These calculated values have been blurred a little, so none is exact

We ran approximate HSE06 on Sn substituting for Hf next to Ca occupying one Hf site in monoclinic HfO2 (remark: some electrons of Ca_Hf–Sn_Hf(-4) may be the host's own) and found that its binding energy associated with Ca_Hf(-2) + Sn_Hf(-2) → Ca_Hf–Sn_Hf(-4) is -0.57 eV.
We ran approximate HSE06 on a complex of substitutional Si on the B site and substitutional N on the B site at nearest-neighbour separation in bulk hexagonal BN (remark: the host may rearrange around N_B–Si_B(0)) and found that its reaction energy gain for N_B(0) + Si_B(0) → N_B–Si_B(0) is 1.05 eV.
When Al occupying one Ge site adjacent to the Si_Ge substitutional defect in germanium is calculated with approximate HSE06, the binding energy (positive if they attract) (Fermi level at the conduction band's bottom) is 0.02 eV.
When interstitial F paired with an extra F atom between lattice sites at nearest-neighbour distance in 4H-SiC (space group P63mc) is calculated with approximate HSE06, the transition level for 0/-2 relative to the VBM is 1.59 eV.
When Ca on Al's site next to Mg on Al's site in wurtzite AlN is calculated with approximate HSE06, the +1/0 thermodynamic level (from VBM) is 0.27 eV.
When C on the O site paired with an extra, interstitial Li atom in β-Ga2O3 is calculated with approximate HSE06, the fixed-charge binding energy for C_O(0) + Li_i(+1) → C_O–Li_i(+1) is 0.41 eV.
We ran approximate HSE06 on Li on the Zn sublattice and N substituting for O side by side in wurtzite ZnO (remark: the host may rearrange around Li_Zn–N_O(+2)) and found that its thermodynamic +2/-1 level above the valence band is 1.42 eV.
We ran approximate HSE06 on the Mg-on-C substitution with Sn occupying one C site as its nearest neighbour in diamond and found that its binding energy for Mg_C(0) + Sn_C(0) → Mg_C–Sn_C(0) is 5.37 eV.
We ran approximate HSE06 on an Al_Si substitution next to substitutional Si on the N sublattice in beta-Si3N4 (remark: Al_Si–Si_N(+4) may not be converged) and found that its (+4/+2) level measured from the valence band maximum is 0.37 eV.
When F on O's site next to a vacancy of Zr in Hf0.5Zr0.5O2 in hafnia's polar orthorhombic form, with Hf and Zr in alternate (001) planes is calculated with approximate HSE06 (remark: F_O–v_Zr can rearrange into a lower defect), the -1/-3 level relative to the VBM is 2.16 eV.
We ran approximate HSE06 on a complex of a C_O substitution and magnesium on the aluminum site in alpha-Al2O3 and found that its distance of the 0/-1 level below the conduction band is 4.58 eV.
When Be on Al's site next to a vacancy of As in zinc-blende AlAs (space group F-43m) is calculated with approximate HSE06, the binding energy (positive if they attract) (Fermi level at the valence band's top) is 1.52 eV.
When a V_S vacancy beside substitutional phosphorus on the sulfur sublattice in 2H-MoS2 is calculated with approximate HSE06 (remark: P_S–v_S(-2) has its parts in two layers), the reaction energy gain for P_S(-1) + v_S(-1) → P_S–v_S(-2) is -0.01 eV.
We ran approximate HSE06 on the Al_Zr substitutional defect as a nearest neighbour of Al substituting for Zr in monoclinic ZrO2 and found that its association energy for Al_Zr(0) + Al_Zr(0) → Al_Zr–Al_Zr(0) is 1.63 eV.
When fluorine at an oxygen site beside aluminum substituting for silicon in HfSiO4 (space group I41/amd) is calculated with approximate HSE06, the binding energy (positive if they attract) (Al_Si(0) + F_O(+1) → Al_Si–F_O(+1)) is 0.33 eV.
We ran approximate HSE06 on Zn on In's site next to interstitial H in zinc-blende InP and found that its binding energy of the complex formed via Zn_In(-1) + H_i(+1) → Zn_In–H_i(0) is 1.08 eV.
When the He interstitial in the 0 charge state in MgO (space group Fm-3m) (rock-salt) is calculated with approximate r2SCAN, the hopping barrier for long-range diffusion (in all three dimensions) is 0.89 eV.
When He on interstitial sites in Al (space group Fm-3m) (fcc) is calculated with approximate r2SCAN, the hopping barrier for long-range diffusion (in all three dimensions) is 0.65 eV.
We ran approximate HSE06 on C on Si's site next to interstitial H in α-quartz SiO2 and found that its reaction energy gain for C_Si(0) + H_i(-1) → C_Si–H_i(-1) is 1.68 eV.
When tantalum migration by the interstitial mechanism in SiGe (space group F-43m) (ordered zinc-blende, charge 0, unpaired electrons: 1) is calculated with approximate r2SCAN (remark: If the spin changes on the way, to 3 unpaired electrons, the barrier in r2SCAN could be as low as 2.05 eV; If the spin changes on the way, to 3 unpaired electrons, the barrier in HSE06 could be as low as 2.01 eV), the migration barrier (in all three dimensions) is 2.31 eV.
When a complex of the H_i defect and the V_Si defect at nearest-neighbour separation in orthorhombic Si2N2O is calculated with approximate HSE06 (remark: the host may rearrange around v_Si–H_i(+1); v_Si can rearrange into a lower defect), the association energy for v_Si(0) + H_i(+1) → v_Si–H_i(+1) is 2.08 eV.
We ran approximate DFT-r2SCAN on interstitial vanadium diffusion in cubic yttria (Y2O3) (space group Ia-3) (bixbyite, q=+2, unpaired electrons: 3) and found that its barrier to long-range migration in three dimensions is 1.9 eV.
We ran approximate HSE06 on substitutional Ge on the In site and a single Si atom replacing In side by side in cubic In2O3 and found that its binding energy associated with Ge_In(+1) + Si_In(+1) → Ge_In–Si_In(+2) is 0.09 eV.
We ran approximate r2SCAN on interstitially diffusing As carrying total charge -1 in Si (space group Fd-3m) (diamond-cubic) and found that its diffusion barrier (in all three dimensions) is 0.67 eV.
We ran approximate HSE06 on Zn on Ga's site next to interstitial H in wurtzite GaN (space group P63mc) and found that its fixed-charge binding energy for Zn_Ga(-1) + H_i(+1) → Zn_Ga–H_i(0) is 1.29 eV.
When Cl on interstitial sites with charge -1 in In0.5Ga0.5As, with In and Ga in alternate (001) planes (the real alloy is mostly random) is calculated with approximate r2SCAN (remark: The lowest form's or the saddle's largest moves, in the smaller cell and then in HSE06, add up to over 0.8 Å, so HSE06's value is less sure), the kinetic barrier to long-range diffusion (within the (0 0 1) plane) is 0.39 eV.
We ran approximate HSE06 on the nearest-neighbour pair of the Nb_Ti substitutional defect and a single Al atom replacing Ti in anatase (TiO2) and found that its binding energy for E_F pinned at mid-gap is 0.3 eV.
When a nearest-neighbor pair of zirconium replacing a scandium atom and aluminum substituting for scandium in bixbyite Sc2O3 is calculated with approximate HSE06, the binding energy (positive if they attract) (Al_Sc(0) + Zr_Sc(0) → Al_Sc–Zr_Sc(0)) is 0.09 eV.
When chlorine substituting for tellurium paired with phosphorus at a tellurium site in zinc-blende ZnTe is calculated with approximate HSE06, the binding energy of the pair in charge state 0 is -0.16 eV.
We ran approximate HSE06 on substitutional N on the P site and one Si atom in place of a host Ga atom on neighbouring sites in zinc-blende GaP and found that its ε(0/-1) − E_V is 2.12 eV.
We ran approximate HSE06 on the Mg_Zn-Zn_Ga pair in InGaZnO4 (space group P2/m) (an ordered alloy) and found that its defect-pair binding energy for Mg_Zn(0) + Zn_Ga(0) → Mg_Zn–Zn_Ga(0) is -0.22 eV.
When P_i^0 in bulk 2H-WSe2 (unpaired electrons: 1) is calculated with approximate HSE06, the diffusion barrier (within the (0 0 1) plane) is 1.85 eV.